Machine-learning estimates (not first-principles results).

ML-DD-r2SCANH predicts that rhombohedral Fe3Ge2V2 (space group R3m) has an Eg^dir − Eg (DD-r2SCANH) of 0.30 eV.
ML-r2SCAN meta-GGA gives MgSc4Si3B9Mo3 (space group P4/mmm) a stiffness matrix element C13 of 75 GPa.
ML-r2SCAN meta-GGA predicts that orthorhombic Co3IrMoRhSi2 (space group Pmm2) has a largest local moment of 1.7 Bohr magnetons.
ML-r2SCAN meta-GGA predicts that triclinic As10Ca2Na10Sr3 (space group P-1) has a r2SCAN gap without SOC of 0.5 eV.